# Learned estimates of DFT results for real and hypothetical materials

## protactinium(V) oxide(110) in No. 82
ML-r2SCAN results
surface energy: 1.03 J/m2

## La2Cr2C3 in No. 12, La/C site exchange, charge: 0
ML-r2SCAN results
energy to exchange two nearby atoms: 5.73 eV

## Ba0.5Sr0.5Zr0.25Hf0.75O3/CaZrO3 heterojunction, (001) orientation, at the in-plane lattice constant of SrHfO3
an ML model of a dielectric-dependent hybrid+SOC results
remark: this method failed a lab check
electron barrier from the first layer into the second: 0.23 eV

## KLiPN3F·H2N in No. 14
ML-r2SCAN results
hole mass: 6.9 m_e